Approximate values from a learned model for materials that may not exist (not simulated directly)

According to ML-r2SCAN meta-GGA, crystalline Zr3HfN4 on amorphous HfO2 with 4.5 O/nm² between them (remark: a learned potential made the glass) has a unrelaxed work of separation of 4.9 J/m².